Learned estimates of DFT results for real and hypothetical materials (not simulated directly):

Th2N2Po (I4/mmm) | ML-r²SCAN | E_f -2.0 eV atom⁻¹
Cs2KInI4 (P2/m) | ML-r2SCAN+rVV10 | E_f -1.4 eV atom⁻¹
CMn3(P2O7)2 (P2_1/c) | ML-r2SCAN+U | E_f -2.3 eV atom⁻¹
KW2SbO8 (P-1) | ML-r2SCAN+rVV10 | E_f -2.2 eV atom⁻¹
YBiTe3 (P2_1/m) | ML-B3LYP | E_f -1.0 eV atom⁻¹
La2Hf3Sc2O12 (P-1) | ML-r²SCAN | E_f -3.8 eV atom⁻¹
Rh20N9 (P-3) | ML-r²SCAN | E_f 0.1 eV atom⁻¹
K2Mg3S4 (P2/c) | ML-r2SCAN+rVV10 | E_f -1.6 eV atom⁻¹